Estimates, from a fitted model

Columns: ML-estimated formation enthalpy [eV/at.]; ML-estimated Debye characteristic temperature [K]
LiF₂ is -1.97 420
DyAg₃S₃O₁₂ is -1.62 270
Tm₀.₉₆S₀.₉₉Se₀.₀₁ is -2.24 260
BiTi₃O₃ is -2.40 360
Cu12P4Ge13 is -0.06 330
hexagonal RbCaBr₃ (rubidium calcium bromide) [P6₃/mmc, no. 194] is -2.28 160
KCuSe2 is -0.67 190
Sr₂Si₂NiS₆O is -1.59 310
EuFO is -3.81 360
Zn₂Lu is -0.42 270
Ca₅P₃H is -1.19 390
hexagonal Ba₅Sb₃I [P6₃/mcm, no. 193] is -1.36 160
Gd3In5 is -0.62 190
Mo₂CuTl is 0.26 260
Y₆N₅ is -1.78 510
PtBr₄ (platinum(IV) bromide) is -0.36 130
Li₅P₃ is -0.71 510
Co₀.₃₀₅₆Ni₀.₀₇₆₄Fe₂.₆₀₈O₄ is -1.65 540
Pd₃S₅ is -0.26 240
AlBr (aluminum monobromide) is -0.88 210
FeNa₄B₃F₁₅ is -3.03 350
cubic GaO (gallium monoxide) [Fd3̄m, no. 227] is -1.96 380
Pt₃C is 0.12 230
Rb2NaGdCl6 is -2.43 200